Surrogate-model predictions for real and hypothetical materials.

When La4CoSnSb(010) surface in Cmcm is calculated with ML-DFT-r2SCAN, the surface energy is 0.61 J/m2.
We ran ML-DFT-r2SCAN on Ca2Cu2ThS5(10-1) surface in C2/m and found that its surface energy is 0.45 J/m2.
When Hg4Te3Se(001) surface in I-42m is calculated with ML-DFT-r2SCAN, the surface energy is 0.12 J/m2.
We ran ML-r²SCAN+rVV10 on CaGdO2Cl(10-1) surface in P21/m and found that its surface energy is 0.70 J/m2.
We ran ML-r²SCAN+rVV10 on Li3MgSi4(10-1) surface in C2 and found that its surface energy is 0.81 J/m2.
We ran ML-r²SCAN+rVV10 on Cu2MgSe2(01-13) surface in P-3m1 and found that its surface energy is 0.54 J/m2.
We ran ML-DFT-r2SCAN on the (10-12) surface of BaFe2Ga9 in P6/mmm and found that its surface energy is 0.99 J/m2.
When HfBa4N(10-12) surface in P63/mmc is calculated with ML-DFT-r2SCAN, the surface energy is 0.30 J/m2.